Output of a DFT surrogate (not simulated directly):

We ran ML-r2SCAN+rVV10 on Pm-3m HfIr3 (100)/R-3m RbLaO2 (0001) (remark: this method failed a lab check) and found that its ideal work of separation (W_sep) is 0.50 J m⁻².

We ran ML-HSE06 on the ordered Sr1.5Ca0.5Si (011) surface (Ibam) (from the bulk band edges) and found that its IP is 3.08 eV.

When amorphous Si97Ca3 oxide is calculated with ML-r2SCAN with HSE06's shift (remark: a learned potential made the glass; this method failed a lab check), the predicted Tauc-plot optical bandgap is 7.70 eV.

We ran ML-r2SCAN+rVV10 with HSE06 band edges on the P4/nmm SrTiN2 (001)/Pmc2_1 AlGaN2 (010) [wurtzite (10-10)] interface, fit 2 and found that its VBO (SrTiN2 relative to AlGaN2) is 0.87 eV.

When the interface between Nb and diamond (111) is calculated with ML-r²SCAN, the specific interface energy γi is 2.57 J m⁻².

We ran ML-r2SCAN+rVV10 with HSE06 band edges on the R-3m RbYS2 (11-20)/Fd-3m Si (100) interface and found that its VBO (RbYS2 relative to Si) is -2.08 eV.

When the Ba1 Co2 P2 (110) surface (I4/mmm) is calculated with ML-r²SCAN, the work function φ is 2.99 eV.

We ran ML-r2SCAN+rVV10 on Ba2TlCd2GaPo4As2 (P-3m1) and found that its shear modulus is 15.9 GPa.